# Surrogate-model predictions for materials that may not exist (not first-principles results)

Calculations on amorphous Si-Te-Ga (30 at.% Te and 16 at.% Ga, balance Si) with ML-r²SCAN with HSE06's shift (remark: a learned potential made the glass; this method failed a lab check) yield an estimated Tauc gap of 0.90 eV.